Learned estimates of DFT results for known or invented materials (not simulated directly)

Within ML-HSE06 hybrid DFT, HfCa2Si2As3F21 (space group C2/c) is found to have a predicted bandgap energy of 6.33 eV.

Within ML-HSE06 hybrid DFT, HfPa4Sr7F44 (space group P1) is found to have a predicted bandgap energy of 3.64 eV.